These calculated values have been blurred a little, so none is exact.

For zirconium in palladium at 850 K, the approximate DFT (r2SCAN) free energy of segregation to grain boundaries is -0.3 eV.
The approximate DFT (r2SCAN) prediction for the free energy of segregation to grain boundaries of B in an hcp Co matrix (T = 500 K) is about -0.92 eV.
Question: For gold in nickel at 400 K, what is the free energy of segregation to grain boundaries in approximate DFT (r2SCAN)? Answer: about -0.55 eV.
With approximate DFT (r2SCAN), the free energy of segregation to grain boundaries for Cd in an hcp Co matrix (T = 400 K) is about -0.52 eV.
For reference, the approximate DFT (r2SCAN) free energy of segregation to grain boundaries for Mn in Al at 900 K is -0.19 eV.
In the case of chromium in titanium at 450 K, the free energy of segregation to grain boundaries from approximate DFT (r2SCAN) is about -0.1 eV.
If approximate DFT (r2SCAN) is used for Co in W at 900 K, the resulting free energy of segregation to grain boundaries is about -1.15 eV.
In the approximate DFT (r2SCAN) description of copper in nickel at 600 K, the free energy of segregation to grain boundaries is 0.1 eV.
At the approximate DFT (r2SCAN) level, the free energy of segregation to grain boundaries for calcium in ruthenium at 600 K is -1.01 eV.
Estimated free energy of segregation to grain boundaries for Sb in Au at 600 K (approximate DFT (r2SCAN)): -0.69 eV.
Next is rhenium in gold at 400 K, where approximate DFT (r2SCAN) puts the free energy of segregation to grain boundaries at -0.12 eV.
Checked the approximate DFT (r2SCAN) free energy of segregation to grain boundaries for lead in copper at 700 K and got about -0.8 eV.
The approximate DFT (r2SCAN) free energy of segregation to grain boundaries for N in Ru at 400 K is -1.2 eV.
Entry for tantalum in gold at 700 K: approximate DFT (r2SCAN) free energy of segregation to grain boundaries = about -0.3 eV.
Turning to F in Pt at 600 K, the approximate DFT (r2SCAN) free energy of segregation to grain boundaries amounts to about -0.37 eV.
Checked the approximate DFT (r2SCAN) free energy of segregation to grain boundaries for germanium in tantalum at 650 K and got -0.9 eV.
What does approximate DFT (r2SCAN) give for the free energy of segregation to grain boundaries of tungsten in copper at 400 K? -0.32 eV.
For Ir in Pd at 400 K, we find the approximate DFT (r2SCAN) free energy of segregation to grain boundaries to be -0.06 eV.
